## interface of GaP0.1875As0.8125 with gallium antimonide, coherently strained to (110)-oriented In0.3125Ga0.6875As
ML-HSE06 + spin-orbit coupling results
remark: this method failed a lab check
conduction band offset (GaSb relative to GaAs0.8125P0.1875): 0.36 eV

## In0.3125Ga0.6875As0.75Sb0.25/InAs0.1875P0.8125 on AlAs0.6875Sb0.3125(001)
ML-HSE06 + spin-orbit coupling results
remark: this method failed a lab check
conduction band offset (InAs0.1875P0.8125 relative to In0.3125Ga0.6875As0.75Sb0.25): 0.05 eV

## In0.625Ga0.375As/AlAs0.1875Sb0.8125 on In0.0625Al0.9375Sb(001)
ML-HSE06 + spin-orbit coupling results
remark: this method failed a lab check
conduction band offset (AlAs0.1875Sb0.8125 relative to In0.625Ga0.375As): 1.27 eV

## interface of zinc sulfide with In0.25Al0.25Ga0.5As0.3125P0.6875, coherently strained to (110)-oriented GaAs
ML-HSE06 + spin-orbit coupling results
remark: this method failed a lab check
conduction band offset (In0.25Al0.25Ga0.5As0.3125P0.6875 relative to ZnS): 0.31 eV